{"formula": "Rh(111) on Hf-ended SrHfO3(010) (orthorhombic perovskite structure)", "xc": "ML-r2SCAN+rVV10 with HSE06 band edges", "E_c − E_F at the interface [eV]": 2.93}
{"formula": "melt-quenched amorphous ZnO–ZrO₂–SiO₂–GeO₂ (62 mol% ZnO, 15 mol% ZrO₂, 16 mol% SiO₂, 7 mol% GeO₂)", "xc": "ML-r2SCAN", "remark": "a learned potential made the glass", "static k value": 12.5}